Note: every value here is a machine-learned estimate of the named method's result; none was calculated or measured. Some random noise has been added.

For Cu at an interstitial site at an interface site in the VIr3/Ge(001) stack (remark: an idealized interface), the interface segregation energy (referenced to the dopant inside the semiconductor, negative if the best interface site attracts it) at the estimated r2SCAN level of theory is about -1.75 eV.
Next is substitutional Sn at the interface of Si(001) with an overlayer of YB2 (remark: an idealized interface), where estimated r2SCAN puts the segregation energy (negative when the best interface site is more stable than a site inside the semiconductor) at about -0.47 eV.
Estimated interface segregation energy (referenced to the dopant inside the semiconductor, negative if the best interface site attracts it) for a single B interstitial at the interface of Nb3Ge on Ge(111) (remark: an idealized interface) (estimated r2SCAN): about -2.47 eV.
With the estimated r2SCAN functional, the best-site segregation energy (interface minus semiconductor interior) for Be on the Ge sublattice where YPt3 (relaxed from COD 1537937) meets Ge(111) (remark: an idealized interface) works out to -0.84 eV.
For a substitutional Ga atom at the interface that SiGe(110) forms with TaC (rock salt) (remark: an idealized interface), estimated r2SCAN gives the dopant segregation energy as about -0.3 eV.
Q: What is the estimated r2SCAN segregation energy (best interface site versus semiconductor bulk, negative values favour pile-up) for the Zn-on-Si substitution located at the SiGe(001)/CoSi2 boundary (remark: an idealized interface)? A: -0.80 eV.
The estimated r2SCAN data give the bulk-to-interface segregation energy for an interstitial Pd atom at the interface of Si(001) with an overlayer of TaGe2 (CrSi2 type) (remark: an idealized interface) as -1.4 eV.
[estimated r2SCAN] The segregation energy (dopant energy at the best interface site minus that inside the semiconductor) for Se substituting for Si where Zr5Si3 (Mn5Si3 type) meets Si(111) (remark: an idealized interface) is about -2.9 eV.
If estimated r2SCAN is used for the O interstitial placed at the amorphous Ga2O3-on-Ge(001) interface (remark: an idealized interface; a learned potential made the glass), the resulting segregation energy (final minus initial energy as the dopant leaves the semiconductor interior for the best interface site) is about -2.1 eV.
The solute segregation energy (energy with the dopant at its preferred interface site less that with it in the semiconductor) that estimated r2SCAN assigns to a substitutional Bi atom at the Si(001) face beneath a layer of TiCu (remark: an idealized interface) is -0.7 eV.
According to estimated r2SCAN, the segregation energy per atom (most stable interface position minus a position inside the semiconductor) for the Zn_Si substitutional defect at the junction of Rh and Si(001) (remark: an idealized interface) equals -1.8 eV.
The predicted segregation energy for one Se atom in place of a host Si atom at an interface site in the amorphous Al0.6Si0.4O1.7/Si(001) stack (remark: an idealized interface; a learned potential made the glass), using estimated r2SCAN, is -0.4 eV.
The interface segregation energy (referenced to the dopant inside the semiconductor, negative if the best interface site attracts it) obtained with estimated r2SCAN for a substitutional N atom at the Ge(110) face beneath a layer of VGe2 (remark: an idealized interface) is -2.4 eV.
The estimated r2SCAN data give the interface segregation energy (lowest-energy interface site minus semiconductor bulk site) for the vanadium interstitial at the interface of Sn on Ge(111) (remark: an idealized interface) as -2.79 eV.
